Predictions of a model fitted to DFT for materials that may not exist (not calculations):

Calculations on Te_Cu in CsCuAgSnTe3 (space group P-1) with ML-HSE06 hybrid DFT (remark: further charges may be stable) yield an acceptor ionization energy (0/-) of 0.67 eV.

With ML-HSE06 hybrid DFT, we obtain for Mn_Sb in HgGa4Sb4Te (space group R3m) (remark: further charges may be stable) an acceptor ionization energy (0/-) of 0.04 eV.

Calculations on Ag on Hg's site in Ag2HgGeSe4 (space group I-42m) with ML-r²SCAN+rVV10 with HSE06 band edges (remark: further charges may be stable) yield an acceptor ionization energy (0/-) of 0.04 eV.

Calculations on P vacancy in Be2AlP5 (space group I-4) with ML-DD-RSH-CAM (remark: further charges may be stable) yield an acceptor ionization energy (0/-) of 1.52 eV.

Calculations on Si vacancy in Si3SbS4 (space group I-42m) with ML-HSE06 hybrid DFT (remark: further charges may be stable) yield an acceptor ionization energy (0/-) of 0.59 eV.

Calculations on Li_Zn in ZnTaO3F (space group P-1) with ML-r²SCAN with HSE06 band edges (remark: further charges may be stable) yield an acceptor ionization energy (0/-) of 1.29 eV.

With ML-r²SCAN+rVV10 with HSE06 band edges, we obtain for C on As's site in Ga2SbAs (space group P-4m2) (remark: further charges may be stable) an acceptor ionization energy (0/-) of 0.02 eV.

With ML-HSE06 hybrid DFT, we obtain for N_Se in BaSe2 (barium diselenide) (space group C2/c) (remark: further charges may be stable) an acceptor ionization energy (0/-) of 1.24 eV.

With ML-HSE06 hybrid DFT, we obtain for Cu vacancy in Al3CuGe3Se7S4 (space group P63) (remark: further charges may be stable) an acceptor ionization energy (0/-) of 0.43 eV.

Calculations on Mg on Al's site in CdAl4P4O (space group R3m) with ML-r²SCAN with HSE06 band edges (remark: further charges may be stable) yield an acceptor ionization energy (0/-) of 0.33 eV.

Calculations on N_O in TlOI (space group P4/nmm) with ML-r²SCAN+rVV10 with HSE06 band edges (remark: further charges may be stable) yield an acceptor ionization energy (0/-) of 0.67 eV.

Calculations on Pb_Bi in AgBiSe2 (silver bismuth selenide) (space group R-3m) with ML-HSE06 hybrid DFT (remark: further charges may be stable) yield an acceptor ionization energy (0/-) of 0.00 eV.

With ML-r²SCAN with HSE06 band edges, we obtain for Bi_Pb in NaPbB5O9 (space group P21/c) (remark: further charges may be stable) an acceptor ionization energy (0/-) of 4.73 eV.

Calculations on H_Sr in Sr2Pd(OH)8 (space group P21/c) with ML-DD-RSH-CAM (remark: further charges may be stable) yield an acceptor ionization energy (0/-) of 3.09 eV.

With ML-r²SCAN with HSE06 band edges, we obtain for Mg_Lu in LaLuO3 (lanthanum lutetium oxide) (space group Pnma) (remark: further charges may be stable) an acceptor ionization energy (0/-) of 0.75 eV.

Calculations on Hf on Ba's site in BaHf3Cr3Cd2O18 (space group Pc) with ML-r²SCAN+rVV10 with HSE06 band edges (remark: further charges may be stable) yield an acceptor ionization energy (0/-) of 3.42 eV.